Estimated by a model fitted to DFT

Within ML-r2SCAN+rVV10, P-3m1 SrMg2As2(0001) on R-3 SbI3(0001) is found to have a work per unit area to separate the interface into two free surfaces of 0.46 J/m^2.
Lu2O3(110) [Ia-3] grown on ZrO2(110) [Fm-3m] was studied in ML-r2SCAN+rVV10, where its work per unit area to separate the interface into two free surfaces equals 3.18 J/m^2.
HoHg(110) [Pm-3m] grown on ZnTe(110) [F-43m] was studied in ML-r2SCAN+rVV10 (remark: this method failed a lab check: work of separation), where its work per unit area to separate the interface into two free surfaces equals 1.33 J/m^2.
Within ML-r2SCAN+rVV10, Ru2Si(001) [Pnma] grown on YSi2(10-11) [P6/mmm] is found to have a work per unit area to separate the interface into two free surfaces of 3.68 J/m^2.
Im-3m Na(110) on Fm-3m Rb2Te(111) was studied in ML-r2SCAN+rVV10 (remark: this method failed a lab check: work of separation), where its work per unit area to separate the interface into two free surfaces equals 0.17 J/m^2.
Ru7B3(10-10) [P6_3mc] grown on TaN(10-11) [P-6m2] was studied in ML-r2SCAN+rVV10, where its work per unit area to separate the interface into two free surfaces equals 5.01 J/m^2.
LaSb(100) [Fm-3m] grown on BP(110) [F-43m] was studied in ML-r2SCAN+rVV10 (remark: this method failed a lab check: work of separation), where its work per unit area to separate the interface into two free surfaces equals 1.25 J/m^2.
Within ML-r2SCAN+rVV10, Pm-3m TmAu(100) on Pm-3m HoTl(100) is found to have a work per unit area to separate the interface into two free surfaces of 2.8 J/m^2.